Surrogate-model predictions

1. Sb(0001)/RuO2(100) (rutile structure) interface: ML-estimated r2SCAN+rVV10 (remark: this method has passed no lab check, and failed one on pairs that react) separation work 0.7 J/m2
2. P42/mnm Ti2N(111) on I-4 ZnGa2Se4(100): ML-estimated r2SCAN+rVV10 (remark: this method failed a lab check: work of separation) ideal work of separation (W_sep) 2.01 J/m2
3. tetragonal CoGa3(111) on a fluorite-type PtIn2(111) substrate: ML-estimated r2SCAN+rVV10 ideal work of separation (W_sep) 1.76 J/m2
4. zircon-type TaBO4(110) on an olivine-type BeAl2O4(100) substrate: ML-estimated r2SCAN+rVV10 ideal work of separation (W_sep) 1.19 J/m2
5. P63/mmc Co(10-10) on I4/mmm Bi2O2Te(103): ML-estimated r2SCAN+rVV10 (remark: this method failed a lab check: work of separation) ideal work of separation (W_sep) 1.84 J/m2
6. fcc Cu(100) on an orthorhombic KCuO2(010) substrate: ML-estimated r2SCAN+rVV10 (remark: this method failed a lab check: work of separation) ideal work of separation (W_sep) 0.32 J/m2
7. I4/mmm TiAl3(112) on P3121 AlPO4(10-10): ML-estimated r2SCAN+rVV10 (remark: this method failed a lab check: work of separation) ideal work of separation (W_sep) 0.71 J/m2
8. Fm-3m Al(111) on F-43m NiMnSb(110): ML-estimated r2SCAN+rVV10 ideal work of separation (W_sep) 2.09 J/m2
9. rhombohedral Bi(0001) on a cubic Laves phase PrPt2(100) substrate: ML-estimated r2SCAN+rVV10 ideal work of separation (W_sep) 1.61 J/m2
10. chalcopyrite CuAlTe2(110) on a rhombohedral Ca2PI(10-14) substrate: ML-estimated r2SCAN+rVV10 ideal work of separation (W_sep) 0.67 J/m2
11. hexagonal NiAs(10-10) on an orthorhombic GeAsSe(001) substrate: ML-estimated r2SCAN+rVV10 (remark: this method failed a lab check: work of separation) ideal work of separation (W_sep) 0.29 J/m2
12. α-Pt2Si(101) on a thortveitite-type Lu2Si2O7(010) substrate: ML-estimated r2SCAN+rVV10 (remark: this method failed a lab check: work of separation) ideal work of separation (W_sep) 1.01 J/m2
13. hexagonal Zr5Si3(0001) on an orthorhombic Ag2BaSnS4(010) substrate: ML-estimated r2SCAN+rVV10 (remark: this method failed a lab check: work of separation) ideal work of separation (W_sep) 2.4 J/m2
14. Os(0001)/GeO2(101) (rutile structure) interface: ML-estimated r2SCAN+rVV10 (remark: this method failed a lab check: a work of adhesion's change between two substrates) separation work 1.91 J/m2
15. AgMg(110)/CaO(001) (rock salt structure) interface: ML-estimated r2SCAN+rVV10 (remark: this method failed a lab check: a work of adhesion's change between two substrates) separation work 0.69 J/m2
16. cubic NbRuSb(110) on a tetragonal InGaSb2(100) [zincblende (110)] substrate: ML-estimated r2SCAN+rVV10 ideal work of separation (W_sep) 2.2 J/m2
17. hexagonal Dy(10-10) on a cubic Laves phase ScNi2(100) substrate: ML-estimated r2SCAN+rVV10 ideal work of separation (W_sep) 3.14 J/m2
18. Fm-3m LaH2(111) on Pm-3m BaNbO3(100): ML-estimated r2SCAN+rVV10 ideal work of separation (W_sep) 1.5 J/m2
19. trigonal BaMg2Sb2(0001) on a cubic CdS(111)B substrate: ML-estimated r2SCAN+rVV10 ideal work of separation (W_sep) 1.04 J/m2
20. L10 MnPt(110) on a cubic Ni3Ge(110) substrate: ML-estimated r2SCAN+rVV10 ideal work of separation (W_sep) 3.93 J/m2
21. I4/mmm In(110) on Pbca HfO2(010): ML-estimated r2SCAN+rVV10 (remark: this method failed a lab check: work of separation) ideal work of separation (W_sep) 0.76 J/m2
22. trigonal TiSe2(0001) on a cubic Pd13Te3(111) substrate: ML-estimated r2SCAN+rVV10 ideal work of separation (W_sep) 1.32 J/m2
23. orthorhombic CaAg(010) on a tetragonal TiAl3(001) substrate: ML-estimated r2SCAN+rVV10 ideal work of separation (W_sep) 1.86 J/m2
24. bcc K(100) on a monoclinic HfTe3(001) substrate: ML-estimated r2SCAN+rVV10 ideal work of separation (W_sep) 1.03 J/m2
25. R-3c Al2O3(11-23) on I-42d CaGeN2(110): ML-estimated r2SCAN+rVV10 ideal work of separation (W_sep) 1.99 J/m2
26. I4/mmm Pa(101) on I41/amd ZrSiO4(110): ML-estimated r2SCAN+rVV10 (remark: this method failed a lab check: work of separation) ideal work of separation (W_sep) 1.94 J/m2
27. body-centered tetragonal In(110) on a pyrochlore Ca2Ta2O7(100) substrate: ML-estimated r2SCAN+rVV10 (remark: this method failed a lab check: work of separation) ideal work of separation (W_sep) 0.81 J/m2
28. P-6m2 WC(11-20) on Fm-3m Pt(100): ML-estimated r2SCAN+rVV10 ideal work of separation (W_sep) 5.72 J/m2
29. CuZn(110)/N-terminated MoN(11−20) (δ-MoN structure) interface: ML-estimated r2SCAN+rVV10 (remark: this method has passed no lab check, and failed one on pairs that react) separation work 1.26 J/m2
30. hexagonal MoTe2(0001) on an orthorhombic Au2O3(010) substrate: ML-estimated r2SCAN+rVV10 ideal work of separation (W_sep) 0.84 J/m2
31. cubic GaP(110) on a cubic Mg2Sn(110) substrate: ML-estimated r2SCAN+rVV10 ideal work of separation (W_sep) 0.84 J/m2
32. trigonal CaMg2N2(10-11) on an orthorhombic AlGaN2(010) [wurtzite (10-10)] substrate: ML-estimated r2SCAN+rVV10 ideal work of separation (W_sep) 1.17 J/m2